These notes report only estimates from a machine-learned model of what the named methods would give, not calculations or measurements. Some random noise has been added.

Density functional theory with ML-r2SCAN+rVV10 puts the interfacial work of separation for the Pd(001)-on-ZnO(10-10) (wurtzite structure) interface carrying an amount of S equivalent to 0.55 ML (remark: this method failed a lab check: a work of adhesion's change between two substrates) at about 0.7 J/m2.
When Mo(110) in contact with baddeleyite-type HfO2(111) across an interface containing 8.2 atoms of F per square nanometre (remark: this method failed a lab check: a work of adhesion's change between two substrates) is treated with ML-r2SCAN+rVV10, the relaxed separation work (lower of the values for leaving the impurity on the film or on the substrate) is 1.59 J/m².
Estimated film-substrate work of separation (including relaxation, with the impurity remaining on the surface where it is more stable) for Sc(0001) in contact with CrB-type VB(101) across an interface containing F at 3.0 atoms per nm² (remark: this method has passed no lab check, and failed one on pairs that react) (ML-r2SCAN+rVV10): 3.33 J/m2.
Estimated interfacial work of separation (both surfaces relaxed, impurity retained by the one that binds it more strongly) for the Au(111)/SiC(110) (zinc blende structure) boundary decorated with Ti impurities at 7.5e14 cm⁻² (remark: not checked against measurements) (ML-r2SCAN): 3.1 J/m2.
The predicted work of separation (relaxed, with the impurity staying on whichever surface gives the lower energy) for Ni(111) on wurtzite-type AlN(10-10) with O at a dose of 4.1e14 cm^-2 where the two meet (remark: not checked against measurements), using ML-r2SCAN, is 1.7 J/m².
Here the relaxed separation energy per unit area for the interface between Au(111) and zinc blende-type SiC(110) containing Si at 2.1 atoms per nm² (remark: this method failed its lab check) is given by ML-r2SCAN+rVV10 as 2.5 J/m2.
Entry for Pd(111) on Zr-ended ZrB2(0001) (aluminium diboride structure) with 11.5 atoms of Mg per square nanometre where the two meet (remark: not checked against measurements): ML-r2SCAN relaxed work of separation = 2.8 J/m2.
Within ML-r2SCAN+rVV10, the relaxed interfacial work of separation for a film of Os(0001) on Al2O3(0001) (corundum structure) with 3.8e14 atoms/cm² of Si at the interface (remark: this method failed a lab check: a work of adhesion's change between two substrates) comes to 1.7 J/m2.
This section concerns an interface holding 7.7e14 S atoms per square centimetre between Ta(110) and Al2O3(100) (β-gallia structure) (remark: this method failed a lab check: a work of adhesion's change between two substrates), whose relaxed interfacial work of separation in ML-r2SCAN+rVV10 is 0.42 J/m2.
The predicted relaxed separation work for the Co(0001)-on-fluorite-type CeO2(111) interface carrying an amount of B equivalent to 0.43 ML (remark: not checked against measurements), using ML-r2SCAN, is 2.4 J/m2.
For the relaxed work of separation for W(110) in contact with orthorhombic perovskite-type YAlO3(010) across an interface containing N at an areal density of 2.7 nm^-2 (remark: not checked against measurements), the ML-r2SCAN value is 2.1 J/m2.
